Estimates for ideal, clean interfaces

Task: estimate the ML-estimated r²SCAN+rVV10 result for Pm-3m HoTl(111) on F-43m GaN(110) (remark: this method failed a lab check: work of separation).
Answer: work of separation 2.33 J/m²

Task: estimate the ML-estimated r²SCAN+rVV10 result for ScNi2(100) (Fd-3m)/Nb3Se4(10-10) (P63/m).
Answer: work of separation 2.24 J/m²

Task: estimate the ML-estimated r²SCAN+rVV10 result for Sr2PdO3(001) (Immm)/CuGaSe2(110) (I-42d).
Answer: work of separation 0.57 J/m²

Q: What does ML-estimated r²SCAN+rVV10 give for Ru5Si3(010) (Pbam)/Pb(111) (Fm-3m)?
A: The work of separation is 2.08 J/m².

Task: estimate the ML-estimated r²SCAN+rVV10 result for P4/mmm FePd(001) on I4/mmm In(110).
Answer: work of separation 2.7 J/m²

Task: estimate the ML-estimated r²SCAN+rVV10 result for Ca(111) (Fm-3m)/ZrW2(111) (Fd-3m).
Answer: work of separation 2.43 J/m²

Task: estimate the ML-estimated r²SCAN+rVV10 result for Au(110) (Fm-3m)/Pm(0001) (P63/mmc).
Answer: work of separation 3.26 J/m²

Task: estimate the ML-estimated r²SCAN+rVV10 result for Ti3SiC2(0001) (P63/mmc)/KCl(100) (Fm-3m) (remark: this method failed a lab check: work of separation).
Answer: work of separation 0.21 J/m²